Estimates for ideal, clean interfaces

Q: What does ML-r²SCAN+rVV10 give for LiPd(0001) (P6̄m2) covered by HoRh(111) (Pm3̄m)?
A: The ideal work of separation (W_sep) is 2.9 J/m².

Task: estimate the ML-r²SCAN+rVV10 result for Zr₂Ni(211) (I4/mcm) covered by Ir₂Si(001) (Pnma).
Answer: ideal work of separation (W_sep) 5 J/m²

Task: estimate the ML-r²SCAN+rVV10 result for nickel antimonide (101̄1) (P6₃/mmc) covered by cadmium(101̄1) (P6₃/mmc).
Answer: ideal work of separation (W_sep) 2 J/m²

Task: estimate the ML-r²SCAN+rVV10 result for beryllium fluoride (101̄0) (P3₁21) covered by YbPd(110) (Pm3̄m) (remark: this method failed a lab check: work of separation).
Answer: ideal work of separation (W_sep) 1.2 J/m²

Q: What does ML-r²SCAN+rVV10 give for HfPdSn(110) (F4̄3m) covered by tantalum triselenide (001) (P2₁/m) (remark: this method failed a lab check: work of separation)?
A: The ideal work of separation (W_sep) is 1.5 J/m².

Task: estimate the ML-r²SCAN+rVV10 result for calcium stannate (100) (Pnma) covered by tantalum hemicarbide (0001) (P3̄m1) (remark: this method failed a lab check: work of separation).
Answer: ideal work of separation (W_sep) 3.7 J/m²

Task: estimate the ML-r²SCAN+rVV10 result for Fm-3m Cu(111) on P4/mmm PdHg(111).
Answer: ideal work of separation (W_sep) 2.6 J/m²

Q: What does ML-r²SCAN+rVV10 give for P6/mmm CoSn(10-10) on F-43m GaSb(111)A (remark: this method failed a lab check: work of separation)?
A: The ideal work of separation (W_sep) is 1.4 J/m².